Machine-learned estimates follow: all values approximate what the named method would give, and none is a calculation or measurement. Some random noise has been added.

We report the ML-r2SCAN relaxed work of adhesion for an interface holding 1.2e15 O atoms per square centimetre between Ni(111) and Si3N4(0001) (β-silicon nitride structure) (remark: not checked against measurements) as 1.22 J/m².
According to ML-r2SCAN, the work of separation (relaxed, with the impurity staying on whichever surface gives the lower energy) for In(101) on ZrSi2(001) (C49 structure) with 5.5 atoms/nm² of Cr trapped beneath the film (remark: not checked against measurements) equals 1.69 J/m2.
Density functional theory with ML-r2SCAN+rVV10 puts the separation energy per unit area (after relaxation, impurity kept on the side that minimizes the energy) for the interface between RuAl(110) and TaB(111) (CrB structure) containing an amount of C equivalent to 3/4 ML (remark: this method has passed no lab check, and failed one on pairs that react) at 3.3 J/m2.
The ML-r2SCAN+rVV10 interfacial work of separation for the Ru(0001)/HfO2(111) (baddeleyite structure) boundary decorated with 0.12 ML of N (remark: this method failed a lab check: a work of adhesion's change between two substrates) is 1.47 J/m2.
In the ML-r2SCAN+rVV10 description of TiN(001) on TiB(210) (FeB structure) with Cl at 2.6 atoms per nm² between them (remark: this method has passed no lab check, and failed one on pairs that react), the work of adhesion (energy per area to part the interface into relaxed surfaces, leaving the impurity where the energy is lower) is 0.6 J/m2.
System: an overlayer of Au(111) on AlF3(01-12) (rhombohedral trifluoride structure) with S at 8.3 atoms per nm² at the buried interface (remark: not checked against measurements); functional: ML-r2SCAN; work of separation (relaxed, with the impurity staying on whichever surface gives the lower energy): 0.19 J/m2.
Going by ML-r2SCAN, the work of separation (relaxed, with the impurity staying on whichever surface gives the lower energy) for Sn(100) in contact with B-ended aluminium diboride-type ScB2(0001) across an interface containing 5.4 atoms of F per square nanometre (remark: not checked against measurements) should be 0.9 J/m².
In this work, the film-substrate work of separation (including relaxation, with the impurity remaining on the surface where it is more stable) for a film of NiAl(110) on rutile-type MgF2(110) with an amount of B equivalent to 1/2 ML at the interface (remark: not checked against measurements) at the ML-r2SCAN level is 0.3 J/m2.
Using ML-r2SCAN+rVV10, we find that the impurity-modified work of separation for Pt(111) on YF3(010) (β-YF3 structure) with B at a coverage of 0.13 ML where the two meet (remark: this method failed a lab check: a work of adhesion's change between two substrates) is 0.47 J/m².
